According to ML-r2SCAN shifted to the HSE06 gap, K6MgSi2O8 in P-1, no. 2 has a photon energy at which the direct absorption coefficient reaches 1 μm⁻¹ of 5.93 eV.

According to ML-r2SCAN shifted to the HSE06 gap, SbAsS3 in Pna21, no. 33 has a photon energy at which the direct absorption coefficient reaches 1 μm⁻¹ of 2.52 eV.

According to ML-r2SCAN+rVV10 shifted to the HSE06 gap, C8H6IN3O in P-1, no. 2 has a photon energy at which the direct absorption coefficient reaches 1 μm⁻¹ of 3.47 eV.

At the ML-r2SCAN+rVV10 shifted to the HSE06 gap level, Nb2Mo2O11 in Imm2, no. 44 shows a photon energy at which the direct absorption coefficient reaches 1 μm⁻¹ of 3.83 eV.

At the ML-r2SCAN shifted to the HSE06 gap level, NaNbO3 in P4/mbm shows a photon energy at which the direct absorption coefficient reaches 1 μm⁻¹ of 3.66 eV.

At the ML-r2SCAN shifted to the HSE06 gap level, PbSb2O2(OH)4 in C2/c, no. 15 shows a photon energy at which the direct absorption coefficient reaches 1 μm⁻¹ of 4.28 eV.

According to ML-r2SCAN shifted to the HSE06 gap, Bi3SnNbO9 in P21, no. 4 has a photon energy at which the direct absorption coefficient reaches 1 μm⁻¹ of 4.33 eV.

According to ML-r2SCAN shifted to the HSE06 gap, Sm2PdS6 in P21/c, no. 14 has a photon energy at which the direct absorption coefficient reaches 1 μm⁻¹ of 1.72 eV.

At the ML-r2SCAN shifted to the HSE06 gap level, KMgGaF6 in Imma, no. 74 shows a photon energy at which the direct absorption coefficient reaches 1 μm⁻¹ of 8.59 eV.

At the ML-r2SCAN+rVV10 shifted to the HSE06 gap level, LiSnSe2 in Pnma shows a photon energy at which the direct absorption coefficient reaches 1 μm⁻¹ of 1.53 eV.

According to ML-r2SCAN+rVV10 shifted to the HSE06 gap, YHBrF in R3m, no. 160 has a photon energy at which the direct absorption coefficient reaches 1 μm⁻¹ of 5.35 eV.

At the ML-r2SCAN+rVV10 shifted to the HSE06 gap level, K6RbScBr4Cl6 in P1 shows a photon energy at which the direct absorption coefficient reaches 1 μm⁻¹ of 5.39 eV.

According to ML-r2SCAN+rVV10 shifted to the HSE06 gap, Na3CdPO3 in R3m, no. 160 has a photon energy at which the direct absorption coefficient reaches 1 μm⁻¹ of 2.24 eV.

At the ML-r2SCAN shifted to the HSE06 gap level, Cs2YPuO6 in Fm-3m, no. 225 shows a photon energy at which the direct absorption coefficient reaches 1 μm⁻¹ of 3.05 eV.

According to ML-r2SCAN shifted to the HSE06 gap, K2LiLuF6 in Fm-3m has a photon energy at which the direct absorption coefficient reaches 1 μm⁻¹ of 9.28 eV.

At the ML-r2SCAN shifted to the HSE06 gap level, ordered Ba0.75Sr2.25WO6 in R3, no. 146 shows a photon energy at which the direct absorption coefficient reaches 1 μm⁻¹ of 4.80 eV.